Surrogate-model predictions

compound & method & remark & work of separation [J/m²] \\
\hline
cubic ScAl$_{3}$ (100) grown on cation-ordered rock-salt Li$_{3}$NbO$_{4}$ (100) & ML-r2SCAN+rVV10 & this method failed a lab check: work of separation & 1.7 \\
orthorhombic Ti$_{3}$B$_{4}$ (001) grown on hexagonal AuSn (0001) & ML-r2SCAN+rVV10 & - & 3.1 \\
L12 VRh$_{3}$ (100) grown on C49 ZrSi$_{2}$ (010) & ML-r2SCAN+rVV10 & - & 5.9 \\
hexagonal GaN (10$\bar{1}$0) grown on tetragonal Ca$_{2}$ZnN$_{2}$ (110) & ML-r2SCAN+rVV10 & - & 1.3 \\